Estimates, from a fitted model

Columns: ML-estimated Debye temperature [kelvin]; ML-estimated volume per atom [Å³]
Y7Co3 | 220 25.0
zinc praseodymium sulfide (ZnPr₂S₄) | 290 22.8
lithium zinc silicide (LiZn₀.₆₅Si₀.₃₅) | 460 15.01
Ca-In-Co compound Ca₂In₈Co | 220 24.0
P4/mmm LaCd4Si2Ir | 250 20.5
vanadium indium nitride (V₃InN) | 380 13.06
erbium scandium boride (ErSc₂B₂) | 390 16.95
rubidium ytterbium chloride (Rb₃Yb₂Cl₉) | 180 30.2